{"formula": "P₂PbSb₂", "sg": "I4/mmm", "xc": "ML-r2SCAN meta-GGA", "maximum ρλ over the transport axes [×10⁻¹⁶ Ω m²]": 25}
{"formula": "As₄AuCa₂Mg₃", "sg": "P3̄m1", "xc": "ML-r2SCAN meta-GGA", "density [g/cm³]": 4.7}
{"formula": "GeLaO₆Ta", "sg": "P4₂/ncm", "xc": "ML-r2SCAN meta-GGA", "E_coh with spin-orbit coupling [eV per atom]": 6.5}
{"formula": "Mg2Os5Al2As", "sg": "P4/mbm", "xc": "ML-r2SCAN meta-GGA", "CIELAB lightness L*": 74}
{"formula": "NbO₄Y", "sg": "I4₁/a", "xc": "ML-HSE06 hybrid DFT", "birefringence magnitude": 0.08}
{"formula": "CoPt (100) [P4/mmm] on a titanium disilicide (111) [Fddd] substrate, fit 2", "xc": "ML-r2SCAN+rVV10", "shortest nearest-neighbour distance across the interface [angstrom]": 2.3}
{"formula": "Co₄IrSb₂Si₆", "sg": "P6̄2m", "xc": "ML-r2SCAN meta-GGA", "bare Drude plasma energy [eV]": 4.1}
{"formula": "La9Zr3TiO20", "sg": "P212121", "xc": "an ML model of an independent-particle absorption spectrum (r2SCAN, shifted to HSE06's gap)", "birefringence Δn at 589 nm": 0.19}
{"formula": "BiCuGeSe3", "sg": "P212121", "case": "Ge on Cu's site, in the growth that favours it most", "xc": "ML-r2SCAN with HSE06 band edges", "remark": "further charges may be stable", "formation energy at the VBM for charge state +2 [eV]": 0.4}
{"formula": "C₁₀H₆N₂O₄S", "sg": "P1̄", "xc": "ML-r2SCAN+rVV10", "density-of-states mass of conduction electrons [m₀]": 7}
{"formula": "Br₃LuTb", "sg": "Pbam", "case": "point defect V_Br, at the allowed chemical potentials that minimize its formation energy", "xc": "ML-r2SCAN+rVV10 with HSE06 band edges", "remark": "further charges may be stable", "formation energy at the VBM for charge state 0 [eV]": 1.4}
{"formula": "La₂O₆SrTi", "sg": "R3", "xc": "ML-r2SCAN meta-GGA", "transverse acoustic velocity [km s⁻¹]": 2.8}
{"formula": "Rb2Li2ZrTe4", "sg": "C222", "xc": "ML-r2SCAN + SOC", "valence-band spin-splitting coefficient α [eV Å]": 0.119}
{"formula": "InMg₈Pd₃RhRu₃", "sg": "Amm2", "xc": "ML-r2SCAN meta-GGA", "imaginary part of the dielectric constant due to interband transitions at 1 eV": 31}
{"formula": "amorphous Nb16S72Te12", "xc": "ML-r2SCAN+rVV10", "remark": "a learned potential made the glass", "mean coordination number (MCN)": 3}
{"formula": "InOPSr", "sg": "Pmc2₁", "xc": "ML-r2SCAN meta-GGA", "me* along c [m₀]": 0.3}
{"formula": "Sr3CaSb2O6", "sg": "P-3m1", "xc": "ML-r2SCAN meta-GGA", "λ_dip (reflectance) [nm]": 454}
{"formula": "As₂CaFeNi", "sg": "I4̄m2", "xc": "ML-r2SCAN meta-GGA", "maximum plasma frequency [eV]": 2.5}
{"formula": "Ac₂PbPd₂", "sg": "P4/mbm", "xc": "ML-r2SCAN meta-GGA", "localized surface plasmon resonance quality factor −ε1/ε2 at 633 nm": 0.1}
{"formula": "As₂SbSn₄", "sg": "I4̄2m", "xc": "ML-r2SCAN+rVV10", "absorptive part ε2 of the interband dielectric function averaged from 800 to 2500 nm": 15}
{"formula": "ordered Hg₀.₂Zn₀.₈S", "sg": "P3m1", "xc": "ML-r2SCAN meta-GGA", "F_vib including zero-point energy at 50 K [meV atom⁻¹]": 36}
{"formula": "ScZr2Ir2", "sg": "Cmcm", "xc": "ML-r2SCAN meta-GGA", "density of states at the Fermi level [per eV per atom]": 0.53}
{"formula": "RuSi₄Ta₃Y₂", "sg": "P4̄m2", "xc": "ML-r2SCAN meta-GGA", "localized surface plasmon resonance quality factor −ε1/ε2 at 633 nm": 0.0}
{"formula": "Al₄La₉Ni₄S₂₈Sc₃", "sg": "Cm", "case": "T = 300 K", "xc": "ML-r2SCAN meta-GGA", "percent of lattice heat conduction due to interband phonon tunneling": 18}
{"formula": "C₂HfSc", "sg": "Pnma", "xc": "ML-r2SCAN meta-GGA", "imaginary part of the dielectric constant due to interband transitions at 3 eV": 9}
{"formula": "As₅SbSc₆", "sg": "C2/m", "case": "point defect V_As×, As-rich regime", "xc": "ML-r2SCAN+rVV10", "defect formation energy (no ionic relaxation) [eV]": 4.0}
{"formula": "Be₄N₆SiSnZr", "sg": "P1̄", "xc": "ML-r2SCAN meta-GGA", "magnetic moment per atom [Bohr magnetons per atom]": 0.00}
{"formula": "Ru₆Sb₁₂Te₅", "sg": "R3̄", "xc": "ML-r2SCAN+rVV10", "total solar absorptance of an opaque surface [%]": 54}
{"formula": "In₃PdTa₁₂", "sg": "Pmmm", "xc": "ML-r2SCAN meta-GGA", "R at λ = 633 nm [%]": 61}
{"formula": "In2CrSbO8", "sg": "Cmmm", "xc": "ML-r2SCAN+U", "F_vib including zero-point energy at 600 K [meV atom⁻¹]": -38}
{"formula": "P₂H₂₁C₆NF₃", "sg": "P1̄", "xc": "ML-HSE06 hybrid DFT", "predicted direct gap Eg^dir [eV]": 7.6}
{"formula": "La₃Mg₂Sc", "sg": "P4/mmm", "xc": "ML-r2SCAN meta-GGA", "imaginary part of the dielectric function at 633 nm": 18}